Neural-network predictions for possibly hypothetical materials:

Q: What does ML-r²SCAN give for tetragonal ordered Sr0.5Ca1.5YAlN (P4/mmm)?
A: The rigidity modulus is 42.1 GPa.

Q: What does ML-r²SCAN give for monoclinic BiTmS3 (Cm)?
A: The bulk modulus is 35.6 GPa.

Task: estimate the ML model of the study of adsorption in HSE06+D4 (starting from r2SCAN+rVV10's structures) result for the (1110) surface of Mn2CdZn2Te5 (I-4m2).
Answer: O* adsorption energy ΔE_ads (hybrid DFT, HSE06+D4) 1.43 eV

Q: What does ML-r²SCAN give for a-W0.83Si0.17 (remark: a learned potential made the glass; the modulus is about 15% above a fully relaxed glass's)?
A: The tensile modulus is 232 GPa.